Surrogate-model predictions

We ran surrogate r²SCAN+rVV10 on a film of In(101) on Tl(0001) and found that its work of separation (WoS) is 0.9 J m-2.
We ran surrogate r²SCAN+rVV10 on a film of Zr<sub>2</sub>InN(10-10) on SnS<sub>2</sub>(0001) (remark: this method failed a lab check: work of separation) and found that its work of separation (WoS) is 1.62 J m-2.
When a film of CuAl<sub>2</sub>(101) on La<sub>2</sub>O<sub>2</sub>S(01-11) is calculated with surrogate r²SCAN+rVV10 (remark: this method failed a lab check: work of separation), the work of separation (WoS) is 1.1 J m-2.
When Nb(110) on MgWO4(010) (wolframite structure) is calculated with surrogate r²SCAN+rVV10 (remark: this method failed a lab check: a work of adhesion's change between two substrates), the interfacial cleavage energy is 1.67 J m-2.
We ran surrogate r²SCAN+rVV10 on Pm-3m FeNi3(110) on Fm-3m Co2FeAl(111) and found that its work of separation (WoS) is 5.32 J m-2.
When a film of WSe<sub>2</sub>(0001) on BeTe(110) is calculated with surrogate r²SCAN+rVV10, the work of separation (WoS) is 0.23 J m-2.
When a film of SrMg(110) on SrNbO<sub>3</sub>(010) is calculated with surrogate r²SCAN+rVV10, the work of separation (WoS) is 1.38 J m-2.
We ran surrogate r²SCAN+rVV10 on a film of RhTe(10-10) on Ti<sub>2</sub>GaC(0001) and found that its work of separation (WoS) is 3.59 J m-2.